NaDyO<sub>2</sub> (R-3m, #166) by ML-DFT (r2SCAN) -> static k value 14.0
SiGe with an a-Lu<sub>0.6</sub>Ga<sub>0.4</sub>Se<sub>1.09</sub>N<sub>0.27</sub> overlayer by ML-r²SCAN with hybrid band edges (remark: a learned potential made the glass; this method failed a lab check) -> conduction-edge offset (barrier for electrons) 1.26 eV
Ti<sub>4</sub>Al<sub>3</sub>Ni<sub>6</sub>Ag<sub>3</sub> (Pmm2, #25) by ML-DFT (r2SCAN) -> estimated band gap 0.00 eV
Li<sub>4</sub>TaO<sub>5</sub> (I4/m, #87) by ML-DFT (PBEsol) -> shear modulus 58 GPa
Hg<sub>3</sub>GeI<sub>2</sub> (Cm, #8) by ML-r²SCAN+rVV10 -> CBM effective mass 0.243 m_0
two-layer ThNCl by ML-r²SCAN+rVV10 (remark: this method failed a lab check) -> separation energy per unit area 0.422 J m⁻²
Fe<sub>3</sub>RuB<sub>16</sub> (P2/m, #10), (100) facet by ML-DFT (r2SCAN) -> surface energy per unit area 2.25 J m⁻²
ScRu<sub>2</sub>Ge<sub>2</sub> (I4/mmm, #139) by ML-r²SCAN+rVV10 -> shear modulus 54 GPa
amorphous Si46Sc27Al15La12 oxynitride with 21% N by ML-DFT (r2SCAN) (remark: a learned potential made the glass) -> energy of formation (E<sub>form</sub>) -2.84 eV/atom
K<sub>4</sub>SnTe<sub>4</sub> (Pnma, #62) by ML-DFT (r2SCAN) -> clamped-ion permittivity ε<sub>∞</sub> computed with the r2SCAN functional 4.54
NaIn<sub>2</sub>Co<sub>2</sub>F<sub>11</sub> (R3m, #160), (0001) facet, from the bulk band edges by ML-r²SCAN+U -> ionization potential 6.56 eV
PdHf on amorphous SiO2 by ML-DFT (r2SCAN) (remark: a learned potential made the glass) -> unrelaxed interfacial separation energy per unit area 1.94 J m⁻²